Estimates, from a fitted model

# ML-estimated stiffness coefficient C11 [GPa]
MgTa₂Pb₃O₉ 165
NiSbAu 178
LuCo₂B₂C 319
Ti₇N₃ 333
Ge₀.₇₅In₀.₂₅ 93
MgBrF 99
NaTaS₃ 70
F 6.3
BaCd(CO₃)₂ 141
K₃Cr₂SnHO₁₀ 60
CaAgCl₃ 48.9
Sr₂MgMn₁₆ 104
hexagonal CaCdSi (No. 189) 112
Pr₃PS₃ 124
DyTi₂VO₈ 242
Ba3Ga6Pt4 111
Ni₀.₀₉Pd₀.₉₁ 239
Be₃P₂ 189
Fe₀.₄₈Ni₀.₅₂ 261
Mg₀.₉₈Co₀.₀₂O₂H₂ 158
I41/amd LuAsS4 89
C6N 399
hexagonal LaC₂Rh₃ (No. 191) 319
Zn2Ge 107